These calculated values have been blurred a little, so none is exact

approximate HSE06 predicts that Sc on the Hf sublattice immediately neighbouring Ti at a site normally held by Hf in polar orthorhombic HfO2 has an energy released by the reaction Sc_Hf(-1) + Ti_Hf(0) → Sc_Hf–Ti_Hf(-1) of 0.32 eV.
approximate HSE06 predicts that the C-on-Si substitution in the first coordination shell of Ga substituting for Si in α-quartz SiO2 (remark: the host may rearrange around C_Si–Ga_Si(+1)) has an energy released by the reaction C_Si(+1) + Ga_Si(0) → C_Si–Ga_Si(+1) of 0.57 eV.
approximate HSE06 gives a nearest-neighbor pair of sulfur in place of one silicon atom and phosphorus replacing a silicon atom in diamond cubic Si in Fd-3m a binding energy, neutral complex from neutral partners of 1.27 eV.
approximate HSE06 predicts that Mg at a site normally held by Hf directly beside the Sr_Hf substitutional defect in HfZrO4 in Pc (an ordered alloy) (remark: the host may rearrange around Mg_Hf–Sr_Hf(-2)) has a pair binding energy at total charge -2 of 1.31 eV.
approximate HSE06 gives vanadium on the Si site complexed with Be on the Si site in 4H-SiC a pair binding energy (isolated defects minus complex) for Be$_\text{Si}$′ + vanadium$_\text{Si}^{•}$ ⇌ (Be$_\text{Si}$-vanadium$_\text{Si}$)$^{×}$ of 0.62 eV.
approximate HSE06 gives substitutional Hf on the Al site with C substituting for O as its nearest neighbour in α-Al2O3 a fixed-charge binding energy (q = +3) of -0.18 eV.
approximate HSE06 gives the 1NN complex of the Mn_Ga substitutional defect with F at an interstitial site in wurtzite GaN (remark: Mn_Ga–F_i can rearrange into a lower defect; F_i can rearrange into a lower defect) an association energy for Mn_Ga(0) + F_i(-1) → Mn_Ga–F_i(-1) of 1.34 eV.
approximate HSE06 gives substitutional Hf on the In sublattice next to a vacant In site in crystalline InGaZnO4, with Ga and Zn ordered in rows (remark: Hf_In–v_In can rearrange into a lower defect) a pair binding energy (Hf_In(+1) + v_In(-3) → Hf_In–v_In(-2)) of 1.53 eV.